Surrogate-model predictions

Formula & Space group & System & Theory & Remark & Result \\
\hline
sinoite (Si2N2O) & - & S_O substitutional defect with Al at a site normally held by Si as its nearest neighbour & surrogate HSE06 & shallow levels aren't counted & ε(+1/0) referenced to the valence band edge 1.23 eV \\
SiC & F-43m & In migration by the vacancy mechanism, 3C, on C's site, paired with a vacancy of C, charge -1 & ML-estimated r2SCAN & - & kinetic barrier to long-range diffusion 5.85 eV \\
zinc-blende ZnTe & - & interstitial Ru, q = 0 & estimated r2SCAN & - & long-range migration barrier 0.86 eV \\
wurtzite AlN & P63mc & Cl interstitial next to a N_i interstitial & surrogate HSE06 & - & binding energy (positive if they attract) (Cl_i(+1) + N_i(+1) → Cl_i–N_i(+2)) 0.43 eV \\
α-Al2O3 & R-3c & nearest-neighbor pair of interstitial F and a C_O substitution & ML-estimated HSE06 & shallow levels aren't counted & +2/+1 level, VBM-referenced 2.55 eV \\
ferroelectric orthorhombic HfO2 & - & W occupying one Hf site as a nearest neighbour of an extra H atom between lattice sites & surrogate HSE06 & shallow levels aren't counted & ε(+3/+2) referenced to the valence band edge 2.91 eV \\
C & Fd-3m & carbon vacancy next to an iron interstitial & ML-HSE06 & - & pair binding energy at total charge 0 6.52 eV \\
HfZrO4 & Pc & Mg_Hf-V_Hf complex, an ordered alloy & ML-HSE06 & shallow levels aren't counted & transition level above valence band (-3/-4) 2.1 eV \\
TiO2 & I41/amd & Re migration by the interstitial mechanism, anatase, charge +5 & surrogate HSE06 & - & long-range migration barrier 2.19 eV \\
diamond cubic Si & - & extra Fe atom between lattice sites and a single Pd atom replacing Si on neighbouring sites & estimated HSE06 & - & complex binding energy, Pd_Si(0) + Fe_i(0) → Pd_Si–Fe_i(0) 0.98 eV \\
Si3N4 & - & Pt on interstitial sites, q = +2, β-phase & ML-estimated HSE06 & - & migration barrier 0.72 eV \\
bulk 2H-MoS2 & - & In on Mo's site next to P on S's site & estimated HSE06 & - & binding energy of the -2 complex -0.38 eV \\
rutile GeO2 & P42/mnm & complex of Be at a Ge site and C at a Ge site & ML-HSE06 & - & binding energy associated with Be_Ge(0) + C_Ge(0) → Be_Ge–C_Ge(0) 1.01 eV \\
tetragonal SrTiO3 & - & Be on Ti's site next to Cd on Sr's site & estimated HSE06 & - & binding energy (positive if they attract) (Fermi level at mid-gap) 0.04 eV \\
h-BN & - & Ni_B-V_B pair & estimated HSE06 & - & binding energy associated with Ni_B(-2) + v_B(-2) → Ni_B–v_B(-4) 0.01 eV \\
zinc-blende GaAs & - & nearest-neighbour pair of a single Ti atom replacing Ga and the Zn_Ga substitutional defect & ML-estimated HSE06 & - & neutral-state association energy 1.01 eV \\
ZnS & - & interstitial Pd atom carrying total charge +1, zinc-blende & ML-predicted r2SCAN & - & diffusion barrier 0.36 eV \\
monoclinic ZrO2 & - & nearest-neighbor pair of interstitial H and substitutional S on the O sublattice & surrogate HSE06 & - & binding energy (positive if they attract) (S_O(+4) + H_i(+1) → S_O–H_i(+5)) -0.3 eV \\
α-quartz SiO2 & - & beryllium at a silicon site paired with carbon replacing a silicon atom & ML-predicted HSE06 & - & complex binding energy for total charge -2 0.34 eV \\
2H-WSe2 & P63/mmc & Si_Se substitutional defect immediately neighbouring the Na_W substitutional defect & ML-predicted HSE06 & shallow levels aren't counted & ε(0/-1) referenced to the valence band edge 0.59 eV \\
LaAlO3 & - & interstitially diffusing Mo in the +6 charge state, rhombohedral & ML-r2SCAN & - & migration barrier 3.54 eV \\
bixbyite In2O3 & Ia-3 & Ge_In-Mn_i complex & ML-HSE06 & - & neutral complex dissociation energy 0.29 eV \\
β-Ga2O3 & - & substitutional Ni on the Ga sublattice beside Be in place of one Ga atom & ML-predicted HSE06 & shallow levels aren't counted & energy of the -1/-2 transition above the valence band top 1.99 eV \\
zinc-blende CdTe & - & As_Te-Se_Te complex & estimated HSE06 & shallow levels aren't counted & ε(+1/-1) above the valence band maximum 0.24 eV \\